Neural-network predictions for materials that may not exist

compound & theory & remark & Young's modulus [GPa] \\
\hline
La$_{2}$O$_{3}$–Al$_{2}$O$_{3}$–HfO$_{2}$ glass (72.6 mol% La$_{2}$O$_{3}$, 16 mol% Al$_{2}$O$_{3}$, 11.3 mol% HfO$_{2}$) & ML-r²SCAN+rVV10 & a learned potential made the glass & 86 \\
Se$_{90}$Ag$_{10}$ glass & ML-r²SCAN+rVV10 & a learned potential made the glass & 17.2 \\
GeO$_{2}$–Al$_{2}$O$_{3}$–ZnO glass (64.4 mol% GeO$_{2}$, 14.9 mol% Al$_{2}$O$_{3}$, 20.7 mol% ZnO) & ML-r²SCAN+rVV10 & a learned potential made the glass & 83 \\
Ag$_{33}$N$_{41}$H$_{26}$ glass (at.%, ρ = 2.522 g/cm³) & ML-r²SCAN+rVV10 & a learned potential made the glass & 109 \\
Ge$_{34}$P$_{29}$Te$_{37}$ glass (at.%) & ML-r²SCAN+rVV10 & a learned potential made the glass & 30.9 \\
SnO$_{2}$–In$_{2}$O$_{3}$–Ga$_{2}$O$_{3}$–HfO$_{2}$ glass (59 mol% SnO$_{2}$, 17.9 mol% In$_{2}$O$_{3}$, 10.3 mol% Ga$_{2}$O$_{3}$, 12.8 mol% HfO$_{2}$) & ML-r²SCAN+rVV10 & a learned potential made the glass & 124 \\
GeO$_{2}$–HfO$_{2}$–SiO$_{2}$–Sc$_{2}$O$_{3}$ glass (58.8 mol% GeO$_{2}$, 18.2 mol% HfO$_{2}$, 16 mol% SiO$_{2}$, 7 mol% Sc$_{2}$O$_{3}$) & ML-r²SCAN+rVV10 & a learned potential made the glass & 74 \\
amorphous Hf53La40Al7 oxide & ML-r²SCAN+rVV10 & a learned potential made the glass & 110 \\